These calculated values have been blurred a little, so none is exact.

Based on approximate r2SCAN+rVV10 with HSE06 band edges, the hole barrier from the lower sheet into the upper for PdS2 on HfSe2 (remark: this method failed a lab check: barrier for holes) is estimated at 0.31 eV.
The approximate r2SCAN+rVV10 with HSE06 band edges prediction for the hole barrier from the lower sheet into the upper of GaTe on BiI3 (remark: this method failed a lab check: barrier for holes) is about -1.0 eV.
Note that the approximate r2SCAN+rVV10 with HSE06 band edges hole barrier from the lower sheet into the upper for phosphorene/SnSe$_2$ bilayer (remark: unreliable, as it has next to no gap; this method failed a lab check: barrier for holes) is -1.13 eV.
As for In2Se3-up/SnSe bilayer (remark: unreliable, as it has next to no gap; this method failed a lab check: barrier for holes), the hole barrier from the lower sheet into the upper with approximate r2SCAN+rVV10 with HSE06 band edges comes out at 1.60 eV.
